Estimates for ideal, clean interfaces

1. P-31m Ta2N(0001) on Fd-3m Ge(111): ML-r²SCAN+rVV10 (remark: this method failed a lab check: work of separation) work of separation 3.35 J/m²
2. Fm-3m Au(100) on R-3 ZnTiO3(10-14): ML-r²SCAN+rVV10 (remark: this method failed a lab check: work of separation) work of separation 0.72 J/m²